compound	functional	remark	formation energy per atom [eV atom⁻¹]
a-As0.39Te0.37Ge0.24	ML-r2SCAN+rVV10	a learned potential made the glass	0.09
a-C0.38H0.26W0.19Sr0.17 (mass density 2.696 g cm⁻³)	ML-r2SCAN+rVV10	a learned potential made the glass	0.04
a-La0.52Si0.21Hf0.18Zr0.09O1.74	ML-r2SCAN+rVV10	a learned potential made the glass	-3.63
amorphous Si49Ba28Al19B4 oxynitride with 57% N	ML-r2SCAN+rVV10	a learned potential made the glass	-2.01